{"formula": "Zn2AlO2N", "sg": "Cmc21, orthorhombic", "case": "Al and Zn on each other's sites, charge: 0", "xc": "ML-r2SCAN", "formation energy of a pair of neighbouring anti-site defects [eV]": 0.77}
{"formula": "InxGa1−xAs (x = 0.625)/InxAl1−xAs (x = 0.9375) interface on InAs0.625P0.375(001)", "xc": "ML-HSE06+SOC", "remark": "this method failed a lab check", "valence band discontinuity ΔEv (positive if higher in In0.625Ga0.375As) [eV]": 0.06}
{"formula": "ScPd4Pt8 (101)", "sg": "I4/mmm, tetragonal", "xc": "ML-r2SCAN", "γ_surf [J/m²]": 1.69}
{"formula": "Pb2UO2(AsO4)2", "sg": "P31m, trigonal", "case": "T = 300 K", "xc": "ML-r2SCAN", "lattice contribution to thermal conductivity in the isotopically pure limit [W/(m·K)]": 1.17}
{"formula": "Pa-3 palladium diarsenide (100)/Fd-3m silicon (100) interface", "xc": "ML-r²SCAN+rVV10", "remark": "this method failed a lab check", "work of separation [J/m²]": 1.98}
{"formula": "C2H4CdN8O2", "sg": "P-1, triclinic", "xc": "ML-HSE06", "high-frequency relative permittivity": 2.84}
{"formula": "K2Hg2GeO4", "sg": "I222", "xc": "ML-HSEsol", "estimated band gap [eV]": 3.11}
{"formula": "In2Sn2PtSO11", "sg": "P21", "xc": "ML-r2SCAN", "remark": "without LO-TO splitting", "top zone-centre optical mode [cm-1]": 915}
{"formula": "Al2SiTe", "sg": "I-42d, tetragonal", "case": "Te-site N (NTe)", "xc": "ML-HSE06", "remark": "further charges may be stable", "ε(-/0) − Ev [eV]": 0.01}
{"formula": "Fe3PbGe2", "sg": "Pmmn", "xc": "ML-r2SCAN", "intraband plasma frequency [eV]": 3.54}
{"formula": "Ti3SnCo2P", "sg": "Fd-3m", "xc": "ML-r2SCAN", "estimated band gap [eV]": 0.00}
{"formula": "InxGa1−xP (x = 0.375)/GaAs1−xSbx (x = 0.25) interface on InP(001)", "xc": "ML-HSE06+SOC", "remark": "this method failed a lab check", "valence band discontinuity ΔEv (positive if higher in In0.375Ga0.625P) [eV]": -0.49}
{"formula": "Y8Cu7SnGe24", "sg": "P3m1, trigonal", "xc": "ML-r2SCAN", "remark": "without LO-TO splitting", "top zone-centre optical mode [cm-1]": 266}
{"formula": "tantalum in nickel at 650 K", "xc": "ML-r2SCAN", "segregation free energy at grain boundaries (ΔF_seg) [eV]": -0.51}
{"formula": "amorphous La0.6Zr0.4O1.7 on GaN", "xc": "ML-r²SCAN with hybrid band edges", "remark": "a learned potential made the glass; this method failed a lab check", "electron tunneling barrier [eV]": 1.72}
{"formula": "SrIrO4 (100)", "sg": "Pbcm, orthorhombic", "xc": "ML-r2SCAN", "WF [eV]": 5.34}
{"formula": "a-La0.41Si0.34Ge0.25O1.79", "xc": "ML-r²SCAN+rVV10", "remark": "a learned potential made the glass", "E-modulus [GPa]": 74}
{"formula": "I4/mmm Ba2ZrS4 (110)/F-43m gallium arsenide (111)B interface", "xc": "ML-r²SCAN+rVV10", "remark": "this method failed a lab check", "work of separation [J/m²]": 0.74}
{"formula": "monolayer SnO on NiTe2", "xc": "ML-r²SCAN+rVV10 with HSE06 band edges", "remark": "this method failed a lab check", "electron barrier height [eV]": 2.08}
{"formula": "Na2TlFeO4", "sg": "P2/m", "case": "(100) surface", "xc": "ML-r²SCAN+U", "IP [eV]": 4.71}
{"formula": "FeAlGe2", "sg": "R-3m, rhombohedral", "xc": "ML-r2SCAN", "bulk modulus [GPa]": 92}
{"formula": "film of ZrCu5 on 3C-SiC (110)", "xc": "ML-r2SCAN", "interfacial energy [J/m²]": 1.80}
{"formula": "Al2Si", "sg": "Cmcm, orthorhombic", "xc": "ML-r2SCAN", "shear modulus G [GPa]": 34.9}
{"formula": "Zr2O(AsO4)2", "sg": "Cmce", "case": "(001) surface", "xc": "an ML model of the study of adsorption in HSE06+D4 (starting from r²SCAN's structures)", "HSE06-D4 adsorption energy of OH [eV]": 2.02}